| Formula | Theory | Remark | Electron barrier from the first layer into the second [eV] |
|---|---|---|---|
| Pb0.5Ca0.5TiO3/YInO3 heterojunction on a (001) SrGeO3 substrate | an ML model of a dielectric-dependent hybrid with spin–orbit coupling | this method failed a lab check | 1.55 |
| β-AlIn0.5Ga0.5O3/β-AlIn0.25Ga0.75O3 on β-Ga2O3(−201) | an ML model of a dielectric-dependent hybrid with spin–orbit coupling | this method failed a lab check | 0.33 |